Estimates for ideal, clean interfaces

According to ML-predicted r2SCAN+rVV10, an YbSi₂(101̄1)/TiB₂(0001) junction has an ideal work of separation of 3.98 J/m2.

At the ML-predicted r2SCAN+rVV10 level, a ZrTe₃(001)/WSi₂(001) junction shows an ideal work of separation of 0.91 J/m2.

According to ML-predicted r2SCAN+rVV10, a MoP(0001)/VIr₃(100) junction has an ideal work of separation of 6.5 J/m2.

At the ML-predicted r2SCAN+rVV10 level, I-42d AgInS2(110) on I-42d CdSnP2(110) shows an ideal work of separation of 1.3 J/m2.

At the ML-predicted r2SCAN+rVV10 level, P63/mmc Pt2B(0001) on F-43m CdS(110) (remark: this method failed a lab check: work of separation) shows an ideal work of separation of 1.59 J/m2.

According to ML-predicted r2SCAN+rVV10, a hexagonal Co(0001)/BAs(111)A junction (remark: this method failed a lab check: work of separation) has an ideal work of separation of 3.13 J/m2.

According to ML-predicted r2SCAN+rVV10, a Zr₃AlN(021)/ZnSiN₂(010) junction (remark: this method failed a lab check: work of separation) has an ideal work of separation of 3.07 J/m2.

At the ML-predicted r2SCAN+rVV10 level, a film of CuZn(110) on NbB(010) (CrB type) (remark: this method has passed no lab check, and failed one on pairs that react) shows an ideal work of separation of 3.43 J/m2.